## orthorhombic Ca2AlF7 (space group Pnma, #62)
ML-HSE06 results
estimated band gap: 9.50 eV

## Co70Ni30 glass
ML-r²SCAN results
remark: a learned potential made the glass
density: 8.90 g/cm³